Machine-learning estimates, not calculations

monoclinic HfO2, substitutional Si on the Hf sublattice beside substitutional Li on the Hf sublattice / ML-estimated HSE06 (remark: shallow levels aren't counted) / CBM-referenced depth of ε(0/-1) 4.56 eV